| Formula | Space group | Method | High-frequency polarizability α∞ [Å³ per formula unit] |
|---|---|---|---|
| trivanadium pentoxide | No. 13 | ML-r2SCAN+U and PBEsol+U | 13.9 |
| LaSi3N5 | P212121 | ML-HSE06 | 14.6 |